Machine-learning estimates, not calculations

Within surrogate r²SCAN+rVV10, hexagonal BaAgP (10-10) covered by orthorhombic thallium(III) fluoride (010) is found to have a work of interfacial separation of 2.02 J m⁻².
Within surrogate r²SCAN+rVV10, I4/mmm Ba2ZrO4(001) on Pnma SrZrO3(101) is found to have a work of interfacial separation of 2.54 J m⁻².
Within surrogate r²SCAN+rVV10, C2/m CuAl(001) on P42/mnm GeO2(110) (remark: this method failed a lab check: work of separation) is found to have a work of interfacial separation of 1.67 J m⁻².
P42/nmc HfO2(100) on R3m Sb2TeSe2(0001) was studied in surrogate r²SCAN+rVV10, where its work of interfacial separation equals 0.48 J m⁻².
cubic actinium dihydride (110) covered by rhombohedral LiPb (01-12) was studied in surrogate r²SCAN+rVV10, where its work of interfacial separation equals 1.03 J m⁻².
Fd-3m LaRh2(111) on Fm-3m CoSi2(110) was studied in surrogate r²SCAN+rVV10, where its work of interfacial separation equals 3.11 J m⁻².
Within surrogate r²SCAN+rVV10, orthorhombic lanthanum chromite (100) covered by orthorhombic BaPd (010) (remark: this method failed a lab check: work of separation) is found to have a work of interfacial separation of 1.14 J m⁻².
orthorhombic La3TaO7 (001) covered by cubic ZrW2 (110) was studied in surrogate r²SCAN+rVV10 (remark: this method failed a lab check: work of separation), where its work of interfacial separation equals 2.3 J m⁻².
rhombohedral indium monoselenide (0001) covered by cubic V3Ge (100) was studied in surrogate r²SCAN+rVV10 (remark: this method failed a lab check: work of separation), where its work of interfacial separation equals 1.81 J m⁻².
Within surrogate r²SCAN+rVV10, a silver (111) coating on Sr-ended cubic perovskite-type SrVO3 (001) (remark: this method has passed no lab check, and failed one on pairs that react) is found to have a work of separation (WoS) of 0.88 J m⁻².
Fm-3m ZrB12(111) on Fd-3m YNi2(111) was studied in surrogate r²SCAN+rVV10, where its work of interfacial separation equals 5.24 J m⁻².
an aluminum (111) coating on germanium dioxide (101) (rutile type) was studied in surrogate r²SCAN+rVV10 (remark: this method failed a lab check: a work of adhesion's change between two substrates), where its work of separation (WoS) equals 2.35 J m⁻².